To the reader: each result here is what a machine-learned model estimates the named functional would give, not a calculation or measurement. Some random noise has been added.

This section concerns a single Ni interstitial at the buried interface of a-Si$_{0.6}$Ca$_{0.4}$O$_{1.16}$N$_{0.29}$-covered SiGe (100) (remark: an idealized interface; a learned potential made the glass), whose segregation energy per dopant atom in estimated DFT-r2SCAN is -0.67 eV.
Result for a defect pair of a H atom occupying an O lattice site and a H atom occupying an O lattice site (H$_{O}$–H$_{O}$) in rutile tin dioxide, estimated DFT-HSE06 level, binding energy of the complex (neutral defects, positive means attraction): about -0.28 eV.
Estimated DFT-HSE06 complex binding energy (neutral defects, energy released on pairing) for Se on O's site next to interstitial F in HfSiO4 (I41/amd): 1.2 eV.
Estimated attachment energy (one extra neutral interstitial joining a neutral cluster, positive if bound) for the defect in diamond-cubic Ge (Fd-3m) made by adding the Ti_i defect to a vacancy whose nearest neighbours include two Bi (estimated DFT-HSE06): 2.05 eV.
For a vacancy with three Sb and one Bi on neighbouring lattice sites in diamond cubic Si (Fd-3m), we find the estimated DFT-HSE06 cluster binding energy (isolated neutral vacancy and dopants minus the neutral cluster) to be 6.17 eV.
For a system consisting of the complex formed by sulfur at an interstitial site and iron at an interstitial site ($\mathrm{S_{i}}$–$\mathrm{Fe_{i}}$) in zinc-blende Si$_{0.5}$Ge$_{0.5}$ (F-43m, No. 216, ordered alloy), the estimated DFT-HSE06 binding energy (positive if they attract) (between neutral defects) is 1.23 eV.
Based on estimated DFT-HSE06, the binding energy (positive if they attract) (between neutral defects) for the Ru–Na complex (Ru_Si–Na_Si) in sinoite (Si2N2O) is estimated at 3.4 eV.
Method: estimated DFT-r2SCAN; property: relaxed interfacial work of separation; structure: C54-structured TiSi$_{2}$ (001) covered first with Cl at 0.89 monolayer coverage and then with Sb (0001) (remark: not checked against measurements); value: about 0.1 J/m2.
Using estimated DFT-r2SCAN, we find that the work of separation for ε-TaN-structured TaN (11$\bar{2}$0) covered first with H at 10.5 atoms per nm² and then with NiAl (110) (remark: not checked against measurements) is 0.2 J/m2.
The estimated r²SCAN+rVV10 data give the impurity-modified work of separation for an overlayer of Ni (001) on Y$_{2}$SiO$_{5}$ ($\bar{1}$11) with 0.23 ML of Al at the buried interface (remark: this method failed a lab check: a work of adhesion's change between two substrates) as 1.72 J/m2.
At the estimated DFT-HSE06 level, the pairing energy (> 0 is attractive) for neutral pair from neutral constituents for the vacancy–Li complex (V_O–Li_N) in sinoite (disilicon dinitride oxide) is 2.3 eV.
Our estimated r²SCAN+rVV10 estimate of the work of separation (relaxed separated slabs minus the joined interface, per unit area, with the impurity on its preferred side) for Ir (111)/ZnO (10$\bar{1}$0) with 6.0e14 atoms/cm² of H between film and substrate (remark: this method failed a lab check: a work of adhesion's change between two substrates) is 1.66 J/m2.
Estimated complex binding energy (> 0 is attractive) for neutral defects for a complex of a W self-interstitial and an interstitial Pd atom in 2H-WSe2 (#194) (estimated DFT-HSE06): about 0.3 eV.
